junction between AgTaO3 and KNbO3, pseudomorphic on KNbO3(001)
functional: an ML model of a dielectric-dependent hybrid + spin-orbit coupling
remark: this method failed a lab check
conduction band offset Ec(KNbO3) − Ec(AgTaO3): -0.8 eV

KLi2MoF6 in C2
functional: ML-r²SCAN+U
B0: 40 GPa

Fm-3m Li2Se(110) on R-3m KPrS2(10-14)
functional: ML-r²SCAN+rVV10
remark: this method failed a lab check
separation work: 0.6 J/m^2

CaMg3P2N6 in Cmmm
functional: ML-r2SCAN
mean linear CTE at 300 K: 8 ppm/°C

barium palladium arsenide (BaPd3As2) in C2/m
functional: ML-r2SCAN
predicted band gap: 0.0 eV

Si-Mg-O-N glass (cation ratio Si:Mg = 77:23, N/(N+O) = 0.17)
functional: ML-r2SCAN
remark: a learned potential made the glass
static relative permittivity: 6.0

Ba in Im-3m, dilute Au dopant
functional: ML-r2SCAN
heat of solution ΔH_sol from the pure element: -0.8 eV

FeZnSb in C2/m
functional: ML-r2SCAN
plasma frequency: 2.9 eV

Ba8Zr3Ta4O24 in P-3m1, (0001) surface
functional: ML-r2SCAN
E_vac − E_VBM: 5.0 eV

Sm(OH)2Br in Pnma
functional: ML-HSE06
remark: 4f levels left out
predicted band gap: 5.5 eV

NdMg2Co2Ni9Ru6 in Imm2
functional: ML-r2SCAN
plasma frequency: 2.6 eV

As–Sb–Se–S glass (12 at.% As, 5 at.% Sb, 27 at.% Se and 56 at.% S)
functional: ML-r²SCAN+rVV10
remark: a learned potential made the glass
energy of formation ΔEf: 0.0 eV/atom